Surrogate-model predictions for known or invented materials:

crystal, space group, system, theory, ionization energy [eV]
Ca2Se3Sn(0001) surface, P-3m1, from the bulk band edges, ML-hybrid DFT (HSE06), 4.6
NaTlO2, R-3m, "(0001) surface, from the bulk band edges", ML-DFT (r2SCAN), 3.4
C7H15N3O6(11-1) surface, P1, from the bulk band edges, ML-DFT (r2SCAN), 6.3
FGeO3Y(001) surface, P2_1/m, from the bulk band edges, ML-DFT (r2SCAN), 7.5
RaY4Si5O17, P21/m, "(100) surface, from the bulk band edges", ML-hybrid DFT (HSE06), 7.8
AgF6Sn(01-1) surface, P-1, from the bulk band edges, ML-DFT (r2SCAN), 9.2
magnesium silicon arsenide(001) surface, I-42d, from the bulk band edges, ML-DFT (r2SCAN), 5.6
AlF6La(102) surface, P-4n2, from the bulk band edges, ML-hybrid DFT (HSE06), 11.0
NaBe2B3O7, C2/c, "(111) surface, from the bulk band edges", ML-DFT (r2SCAN), 7.2
Co7F16Na(30-1) surface, C2, from the bulk band edges, ML-hybrid DFT (HSE06), 7.8
As2O10SrV2(010) surface, Fdd2, from the bulk band edges, ML-r2SCAN+U, 6.9
BeO6Sr2W(101) surface, I4/m, from the bulk band edges, ML-hybrid DFT (HSE06), 6.0
InGaAgF6, P312, "(11-20) surface, from the bulk band edges", ML-hybrid DFT (HSE06), 6.9
Pb3SrTe4(110) surface, P4/mmm, from the bulk band edges, ML-hybrid DFT (HSE06), 4.7
Rb4SI2, I4/mmm, "(210) surface, from the bulk band edges", ML-hybrid DFT (HSE06), 3.5
Bi2Fe2In2O9(010) surface, Pbam, from the bulk band edges, ML-hybrid DFT (HSE06), 6.3
CdO6Zn5(10-1) surface, C2/m, from the bulk band edges, ML-hybrid DFT (HSE06), 5.7
zirconium(IV) nitride(110) surface, I-43d, from the bulk band edges, ML-hybrid DFT (HSE06), 3.3
As3B13(110) surface, P1, from the bulk band edges, ML-hybrid DFT (HSE06), 6.0
Ca4SiTe2(11-1) surface, Cc, from the bulk band edges, ML-hybrid DFT (HSE06), 3.6
NbP2Se6(1-10) surface, P1, from the bulk band edges, ML-hybrid DFT (HSE06), 5.8
NaMnOF2, Cmcm, "(010) surface, from the bulk band edges", ML-hybrid DFT (HSE06), 6.6
potassium hexafluoroiridate(V), P4_2/mcm, "(110) facet, from the bulk band edges", ML-hybrid DFT (HSE06), 8.7
potassium yttrium tungstate(010) surface, P2/c, from the bulk band edges, ML-hybrid DFT (HSE06), 7.1
RbMgO2, P-1, "(110) surface, from the bulk band edges", ML-hybrid DFT (HSE06), 3.8
K4Bi2O5, P-1, "(10-1) surface, from the bulk band edges", ML-DFT (r2SCAN), 3.9
copper indium sulfide(102) surface, I-42d, from the bulk band edges, ML-hybrid DFT (HSE06), 5.8
Ga2SeS2, I41md, "(100) surface, from the bulk band edges", ML-r2SCAN+rVV10, 6.1
Hf2O6Th(010) surface, P2_1/c, from the bulk band edges, ML-DFT (r2SCAN), 7.2
PbGaVO5, C2/m, "(401) surface, from the bulk band edges", ML-DFT (r2SCAN), 7.1
LiNaS2Sr(10-10) surface, P3m1, from the bulk band edges, ML-r2SCAN+rVV10, 4.2
Li2O3V(0001) surface, P-3m1, from the bulk band edges, ML-hybrid DFT (HSE06), 3.5